Estimates, from a fitted model

# ML-estimated electron affinity [electron volts]; ML-estimated volume per atom [Å³]; ML-estimated Debye temperature θ_D [K]; ML-estimated fundamental gap [electronvolts]
Eu0.1Sr0.9O: 1.37 17.19 400 3.64
Na4ZnP2: 2.30 25.6 300 1.67
TeBr4 (tellurium tetrabromide): 3.95 35.4 110 2.41
CO6NSnCl3: 4.12 18.72 180 3.79
Zn1.35Sn0.65N2: 4.34 12.65 460 1.43
monoclinic ZnAg2C4O4N4 (C2/c): 2.56 15.31 210 4.05
CsYHgTe3: 2.43 36.7 130 1.75
Na3In3P4: 3.19 23.7 270 1.41
K6CeSb3: 1.77 39.1 170 0.84
cubic H6PdCCl3N (Pm-3m): 3.92 12.95 230 2.75
Ba0.99Pb0.01Se: 2.13 35.8 200 3.46
SrAg2GeSe4: 4.32 25.3 180 1.38
CaCr3Pb6O16: 3.67 15.89 230 2.21
ordered In0.75Al0.25As: 4.39 26.4 270 0.95
CsRe: 1.78 35.8 110 1.82
Mg0.7Ca0.3S: 2.52 19.34 480 4.66